# Approximate values from a learned model for real and hypothetical materials

According to ML-r²SCAN, Ge(110) contacted by LaRh2 has an interfacial energy per unit area (γ_int) of -0.31 J m-2. According to ML-r²SCAN, InGaP2(001) contacted by NiAl has an interfacial energy per unit area (γ_int) of 1.06 J m-2. At the ML-r²SCAN level, Si(100) contacted by NbB2 shows an interfacial energy per unit area (γ_int) of 1.51 J m-2. According to ML-r²SCAN, Nb2AlC on AlSb(001) has an interfacial energy per unit area (γ_int) of 1.10 J m-2. According to ML-r²SCAN, AlP(110) contacted by MoIr has an interfacial energy per unit area (γ_int) of 1.17 J m-2. At the ML-r²SCAN level, SiGe(100) contacted by Zr3Si2 shows an interfacial energy per unit area (γ_int) of 0.78 J m-2. According to ML-r²SCAN, InGaAs2(001) contacted by V3Ge has an interfacial energy per unit area (γ_int) of 0.75 J m-2. According to ML-r²SCAN, β-Ga2O3(001) contacted by V3Ge has an interfacial energy per unit area (γ_int) of 0.38 J m-2.